Predictions of a model fitted to DFT for known or invented materials.

an ML model of a dielectric-dependent hybrid + spin-orbit coupling predicts that the strontium germanate–sodium antimonate heterointerface on KTaO3(001) (remark: this method failed a lab check) has a conduction-band offset (second layer minus the first layer) of 0.0 eV.
ML-DFT-r2SCAN predicts that the NiGe7Si8O28(121) surface (#1) has a surface energy σ of 1.0 J m-2.
ML-r2SCAN+rVV10 predicts that TlAl7Sb8 (F-43m) (temperature: 300) has a mean κ_lat at 300 K with no phonon–isotope scattering (r2SCAN phonon BTE) of 15 W/(m·K).
ML-r2SCAN with HSE06 band edges predicts that F replacing O (FO) in Bi3(TeO6)(BO3) (#173) (in the growth that favours it most) (remark: further charges may be stable) has an E_form (E_F at midgap) of 0.5 eV.
ML-DFT-r2SCAN predicts that the CsNaIn2O4(11-20) surface (#166) has a surface energy σ of 0.7 J m-2.
ML-DFT-HSE06 gives Ti4SnO10 (#136) a predicted electronic band gap of 3.3 eV.
ML-r2SCAN+rVV10 predicts that Sc3Ge2SbTe4Se12 (P-1) has a bulk modulus B of 25 GPa.
ML-HSE06 on a learned potential's paths gives O migration by the vacancy mechanism in LuScO3 (Ibca) (charge: -2, path: the easiest) a migration barrier of 0.9 eV.
ML-r2SCAN+rVV10 with HSE06 band edges gives fcc gold(111) deposited on hexagonal Al5C3N(0001) (remark: this method failed a lab check) an n-type barrier height of 1.3 eV.
ML-DFT-r2SCAN gives a-Al2O3–SiO2–Ta2O5 (30.1 mol% Al2O3, 52.9 mol% SiO2, 16.9 mol% Ta2O5) (remark: a learned potential made the glass) a formation energy per atom of -3.0 eV atom⁻¹.
an ML model of a dielectric-dependent hybrid + spin-orbit coupling predicts that the β-In0.25Al0.75GaO3–β-In0.5Al1.5O3 heterointerface on β-Al0.5Ga1.5O3(−201) (remark: this method failed a lab check) has a conduction-band offset (second layer minus the first layer) of 0.5 eV.
ML-r2SCAN+rVV10 with HSE06 band edges gives cubic yttrium antimonide (100) deposited on SrGeN2(001) (I-42d) (remark: this method failed a lab check) an n-type barrier height of 2.0 eV.